Estimates for ideal, clean interfaces

ML-estimated r²SCAN+rVV10 gives P-31m Ta2N(10-10) on P63/m Nb3Se4(10-10) an interfacial work of separation of 2 J/m2.

ML-estimated r²SCAN+rVV10 gives P63/mmc RhTe(10-10) on Pnma LaGaO3(100) (remark: this method failed a lab check: work of separation) an interfacial work of separation of 0.4 J/m2.

ML-estimated r²SCAN+rVV10 gives cubic PdCu₃(100) covered by L12-ordered CuAu₃(100) an interfacial work of separation of 3.3 J/m2.

ML-estimated r²SCAN+rVV10 gives P-31c Ti3O(0001) on Pbcm CaNb2O4(010) (remark: this method failed a lab check: work of separation) an interfacial work of separation of 1.6 J/m2.

ML-estimated r²SCAN+rVV10 predicts that cubic NdSe(100) covered by hexagonal YGa₂(0001) has an interfacial work of separation of 1.6 J/m2.

ML-estimated r²SCAN+rVV10 predicts that I4/mmm NbPd3(101) on Fm-3m ScSb(100) has an interfacial work of separation of 2.4 J/m2.

ML-estimated r²SCAN+rVV10 gives bcc Cs(110) covered by L12-ordered CuAu₃(110) an interfacial work of separation of 1.2 J/m2.

ML-estimated r²SCAN+rVV10 predicts that Cmmm BiTi8O7(010) on R-3m RbLaS2(0001) (remark: this method failed a lab check: work of separation) has an interfacial work of separation of 0.5 J/m2.

ML-estimated r²SCAN+rVV10 gives Hf(0001) deposited on Co-terminated FeSi-type CoSi(111) (remark: this method has passed no lab check, and failed one on pairs that react) an interfacial work of separation of 4.5 J/m2.

ML-estimated r²SCAN+rVV10 gives cubic V₃Ge(100) covered by D8m W₅Si₃(100) an interfacial work of separation of 3.7 J/m2.

ML-estimated r²SCAN+rVV10 predicts that P6422 TaSi2(10-10) on P42/mnm MnF2(110) (remark: this method failed a lab check: work of separation) has an interfacial work of separation of 1.5 J/m2.

ML-estimated r²SCAN+rVV10 predicts that trigonal MgBe₂N₂(0001) covered by 413 MAX phase AlTi₄N₃(0001) (remark: this method failed a lab check: work of separation) has an interfacial work of separation of 3.6 J/m2.

ML-estimated r²SCAN+rVV10 predicts that pyrite-type PdSb₂(111) covered by cubic MgAu(111) has an interfacial work of separation of 2.4 J/m2.

ML-estimated r²SCAN+rVV10 predicts that cubic PtAl(110) covered by CsCl-type HoRh(100) has an interfacial work of separation of 4.2 J/m2.

ML-estimated r²SCAN+rVV10 predicts that tetragonal Ta₂B(211) covered by rutile-type RuO₂(100) has an interfacial work of separation of 4.8 J/m2.

ML-estimated r²SCAN+rVV10 predicts that cubic AgBr(111) covered by hexagonal Co(101̄0) (remark: this method failed a lab check: work of separation) has an interfacial work of separation of 1.3 J/m2.

ML-estimated r²SCAN+rVV10 predicts that orthorhombic WTe₂(001) covered by hexagonal V₂AlC(0001) has an interfacial work of separation of 1.9 J/m2.

ML-estimated r²SCAN+rVV10 predicts that C2/m Zn2V2O7(021) on Ia-3 Gd2O3(110) has an interfacial work of separation of 1.6 J/m2.

ML-estimated r²SCAN+rVV10 gives body-centered cubic W(111) covered by tetragonal NbRu(101) an interfacial work of separation of 5 J/m2.

ML-estimated r²SCAN+rVV10 gives cubic VH₂(111) covered by tetragonal CrO₂(101) an interfacial work of separation of 2.4 J/m2.

ML-estimated r²SCAN+rVV10 predicts that Sr(111) deposited on β-YF3-type YF₃(111) (remark: this method failed a lab check: a work of adhesion's change between two substrates) has an interfacial work of separation of 0.8 J/m2.

ML-estimated r²SCAN+rVV10 predicts that hexagonal Ta₂AlC(0001) covered by tetragonal Nb₃B₂(100) has an interfacial work of separation of 5.2 J/m2.

ML-estimated r²SCAN+rVV10 predicts that Ni(111) deposited on GeO₂(0001) (quartz type) (remark: this method failed a lab check: a work of adhesion's change between two substrates) has an interfacial work of separation of 0.5 J/m2.

ML-estimated r²SCAN+rVV10 gives cubic NdSe(100) covered by trigonal Zr₅Te₆(101̄1) an interfacial work of separation of 0.7 J/m2.